Machine-learning estimates, not calculations

compound; space group; system; method; remark; result
diamond cubic Si; Fd-3m; Pt on Si's site next to Ti on Si's site; surrogate hybrid DFT (HSE06); -; pairing energy for Pt(Si)^{••} + Ti(Si)^{×} ⇌ (Pt(Si)-Ti(Si))^{••} (isolated defects minus complex) 0.48 eV
B4 ZnO; -; complex of a F substitutional on O and a C substitutional on O; ML-hybrid DFT (HSE06); shallow levels aren't counted; (0/+) level relative to the valence band maximum 1.53 eV
zircon-type ZrSiO4; -; complex of a vacant Si site and a Sn substitutional on Si; estimated hybrid DFT (HSE06); shallow levels aren't counted; (4-/-) level relative to the valence band maximum 3 eV
monoclinic ZrO2; P21/c; La on Zr's site next to interstitial Li; ML-estimated hybrid DFT (HSE06); -; pairing energy for La(Zr)^{×} + Li(i)^{•} ⇌ (La(Zr)-Li(i))^{•} (isolated defects minus complex) 0.2 eV
2H-WSe2; -; complex of a Cl interstitial defect and a Si substitutional on Se; estimated hybrid DFT (HSE06); -; pairing energy for n-type limit, EF = Ec (isolated defects minus complex) 1.14 eV
Al2O3; R-3c; migration of the W interstitial, corundum, q = 0; ML-predicted DFT (r2SCAN); -; migration barrier 2.6 eV
monoclinic HfO2; P21/c; complex of a Mo substitutional on Hf and an I substitutional on O; surrogate hybrid DFT (HSE06); -; pairing energy for n-type limit, EF = Ec (isolated defects minus complex) 1.56 eV
zinc blende ZnTe; -; complex of a Na interstitial defect and antisite Zn on the Te sublattice; ML-estimated hybrid DFT (HSE06); shallow levels aren't counted; (0/+) level relative to the valence band maximum 2.12 eV
4H-SiC; P63mc; complex of a Ti substitutional on Si and a Mo substitutional on C; ML-predicted hybrid DFT (HSE06); -; pairing energy for neutral pair from neutral constituents (isolated defects minus complex) 0.98 eV
BN; P63/mmc; Cl migration by the vacancy mechanism, hexagonal, on N's site, paired with a vacancy of N, charge +1; ML-hybrid DFT (HSE06); -; migration barrier 5.78 eV
wurtzite GaN; P63mc; Y on Ga's site next to interstitial Be; ML-predicted hybrid DFT (HSE06); -; pairing energy for neutral pair from neutral constituents (isolated defects minus complex) 0.37 eV
monoclinic Ga2O3; -; complex of a H interstitial defect and a Cr interstitial defect; estimated hybrid DFT (HSE06); -; pairing energy for Cr(i)^{•••} + H(i)^{•} ⇌ (Cr(i)-H(i))^{••••} (isolated defects minus complex) -0.9 eV
diamond-cubic Ge; Fd-3m; As on Ge's site next to interstitial Cu; estimated hybrid DFT (HSE06); -; pairing energy for neutral pair from neutral constituents (isolated defects minus complex) 0.1 eV
cubic GaAs; -; complex of a Re substitutional on Ga and antisite Ga on the As sublattice; ML-estimated hybrid DFT (HSE06); shallow levels aren't counted; (0/+) level relative to the valence band maximum 0.12 eV
HfZrO4; Pc; Mg on Hf's site next to a vacancy of Zr, an ordered alloy; ML-estimated hybrid DFT (HSE06); -; pairing energy for Mg(Hf)′′ + Va(Zr)^{×} ⇌ (Mg(Hf)-Va(Zr))′′ (isolated defects minus complex) 0.71 eV
α-quartz SiO2; P3221; complex of a native O interstitial and a Te substitutional on O; ML-estimated hybrid DFT (HSE06); shallow levels aren't counted; (0/+) level relative to the valence band maximum 2.45 eV
cubic BAs; F-43m; Be on B's site next to interstitial Cu; ML-estimated hybrid DFT (HSE06); -; pairing energy for Be(B)′ + Cu(i)^{•} ⇌ (Be(B)-Cu(i))^{×} (isolated defects minus complex) 0.87 eV
cassiterite (SnO2); -; complex of a Ti substitutional on Sn and a Si substitutional on O; ML-predicted hybrid DFT (HSE06); -; pairing energy for Si(O)^{•} + Ti(Sn)^{×} ⇌ (Si(O)-Ti(Sn))^{•} (isolated defects minus complex) 0.94 eV
β-Si3N4; P63/m; O on N's site next to Sb on Si's site; ML-predicted hybrid DFT (HSE06); -; pairing energy for p-type limit, EF = Ev (isolated defects minus complex) -0.84 eV
MgO; Fm-3m; S on O's site next to interstitial H; ML-estimated hybrid DFT (HSE06); -; pairing energy for S(O)^{••} + H(i)^{•} ⇌ (S(O)-H(i))^{•••} (isolated defects minus complex) -0.33 eV
AlN; P63mc; vanadium migration by the interstitial mechanism, wurtzite, charge 0; surrogate DFT (r2SCAN); -; migration barrier 1.88 eV
zinc-blende InP; F-43m; Cu on In's site next to Si on P's site; ML-hybrid DFT (HSE06); -; pairing energy for Cu(In)^{×} + Si(P)′ ⇌ (Cu(In)-Si(P))′ (isolated defects minus complex) 0.69 eV
cuprite (Cu2O); -; complex of a Zr substitutional on Cu and a Te substitutional on O; ML-predicted hybrid DFT (HSE06); -; pairing energy for Te(O)^{×} + Zr(Cu)^{•} ⇌ (Te(O)-Zr(Cu))^{•} (isolated defects minus complex) 0.35 eV